compound	space group	method	minimum unscreened plasma energy over polarizations [eV]
Sm2Cu4Mn3	P-62m	ML-r²SCAN	2.1